Estimated by a model fitted to DFT

| Crystal | Theory | Remark | Work of separation [J/m²] |
|---|---|---|---|
| SrMg(100) [Pm-3m] deposited on MoB2(10-11) [R-3m] | ML-r²SCAN+rVV10 | - | 3.25 |
| Nb(110) on top of Hf-terminated HfB2(0001) (aluminium diboride type) | ML-r²SCAN+rVV10 | this method has passed no lab check, and failed one on pairs that react | 4.66 |
| TiRu(100) [Pm-3m] deposited on V2GaC(10-10) [P63/mmc] | ML-r²SCAN+rVV10 | - | 3.38 |
| GeAsSe(001) [Pnna] deposited on KBr(100) [Fm-3m] | ML-r²SCAN+rVV10 | - | 0.21 |
| R-3 CaPtF6(01-12) on P63/mmc WSe2(0001) | ML-r²SCAN+rVV10 | - | 0.23 |
| P-421c Pd4S(110) on Fm-3m HoS(100) | ML-r²SCAN+rVV10 | - | 2.51 |
| Rh(001) on top of B-terminated Mo2B(001) (CuAl2 type) | ML-r²SCAN+rVV10 | this method has passed no lab check, and failed one on pairs that react | 5.4 |
| Fm-3m RbF(100) on I-42m Cu2ZnGeSe4(101) | ML-r²SCAN+rVV10 | - | 0.24 |
| NbB2(10-11) [P6/mmm] deposited on AlTi4N3(0001) [P63/mmc] | ML-r²SCAN+rVV10 | - | 4.69 |
| Mg2GeO4(110) [Fd-3m] deposited on Ba2BiSbO6(11-20) [R-3] | ML-r²SCAN+rVV10 | - | 1.56 |
| YMg(100) [Pm-3m] deposited on ThOS(001) [P4/nmm] | ML-r²SCAN+rVV10 | this method failed a lab check: work of separation | 1.71 |
| Ru2Si(010) [Pnma] deposited on CdS(110) [F-43m] | ML-r²SCAN+rVV10 | this method failed a lab check: work of separation | 1.57 |
| R-3m NiCl2(0001) on Ia-3 In2O3(110) | ML-r²SCAN+rVV10 | - | 0.33 |
| ThN(100) [Fm-3m] deposited on Cu2GeTe3(121) [Imm2] | ML-r²SCAN+rVV10 | - | 1.58 |
| NbSb2(10-1) [C2/m] deposited on WN(10-10) [P-6m2] | ML-r²SCAN+rVV10 | - | 0.63 |
| Ti2N(111) [P42/mnm] deposited on NaInSe2(10-14) [R-3m] | ML-r²SCAN+rVV10 | this method failed a lab check: work of separation | 2.13 |